These calculated values have been blurred a little, so none is exact.

This section concerns S migration by the vacancy mechanism in Si (Fd-3m, diamond-cubic, on Si's site, paired with a vacancy of Si, charge +1, unpaired electrons: 1) (remark: The lowest form's or the saddle's largest moves, in the smaller cell and then in HSE06, add up to over 0.8 Å, so HSE06's value is less sure), whose energy of the highest saddle point for an impurity jump in approximate DFT-HSE06 is 2.3 eV.
Entry for GaAs on Ge(110) with Te incorporated on Ge sites at the interface (incorporated dose: 1.46x10^14 at/cm2): approximate DFT-HSE06 segregation energy relative to bulk germanium = -0.29 eV.
This section concerns aluminum substituted for gallium or indium at the interface between In₀.₅Ga₀.₅As and the InP(001) substrate (incorporated dose: 1.43x10^14 at/cm2), whose E(Ga site, bulk In₀.₅Ga₀.₅As) − E(main interface site) in approximate DFT-HSE06 is about 0.15 eV.
The approximate DFT-HSE06 number for the (1-/2-) charge transition level below the CBM of a complex of substitutional Si on the Al site and an Al monovacancy in α-Al₂O₃ (R3̄c, rhombohedral) (remark: Si_Al–v_Al can rearrange into a lower defect) is 6.30 eV.
The entry for Si migration by the vacancy mechanism in Ge (Fd-3m, diamond-cubic, on Ge's site, paired with a vacancy of Ge, charge -2, unpaired electrons: 2) (remark: The lowest form has the vacancy as far from the guest as the definition allows, so they may repel, and be kept together only by the definition; At the lowest form or the saddle a carrier is only weakly bound, and spreads over much of the supercell; If the spin changes on the way, to 0 unpaired electrons, the barrier in r2SCAN could be as low as 0.39 eV; If the spin changes on the way, to 0 unpaired electrons, the barrier in HSE06 could be as low as 0.41 eV) records the approximate DFT-r2SCAN migration energy (Em) for three-dimensional transport as about 0.6 eV.
For a bilayer with WSi₂N₄ on top of SnSe₂ (remark: unreliable, as it has next to no gap; this method failed a lab check: barrier for holes), the approximate r²SCAN+rVV10 with HSE06 band edges VBO (SnSe₂ − WSi₂N₄) is about -0.95 eV.
For the (1-/3-) charge transition level above the VBM of a complex of substitutional Mg on the Al site and an O monovacancy in sapphire (Al₂O₃) (remark: at or just beyond a band edge in HSE06), approximate DFT-r2SCAN yields 8.00 eV.
The table lists the approximate DFT-r2SCAN Eb (solute–vacancy, positive = attractive) for Re migration by the vacancy mechanism in Rh (Fm-3m, fcc, on Rh's site, paired with a vacancy of Rh) as about -0.05 eV.
For reference, the approximate DFT-HSE06 complex binding energy (positive = bound) for (Sn(Si)-Nᵢ)⁰ from Sn(Si)⁰ + Nᵢ⁰ for Sn on Si's site next to interstitial N in diamond cubic Si (Fd-3m) is about 0.14 eV.
Approximate DFT-r2SCAN segregation energy per defect for the Mo Σ7(123) GB with interstitial P at site 1 and substitutional Cl at the large-volume site: -2.0 eV.
